1. YIn3P4 (space group I-42m): ML-DFT-r2SCAN r2SCAN high-frequency relative permittivity 8.9
2. Rb4Sr2Ta6P3Br19 (space group C2/c): ML-DFT-HSE06 ion-clamped dielectric constant 4.53
3. TeAsS3 (space group Cc): ML-r²SCAN and r²SCAN+rVV10 ion-clamped dielectric constant 9.2
4. BiTl5Te4 (space group C2/m): ML-r²SCANh ion-clamped dielectric constant 17.1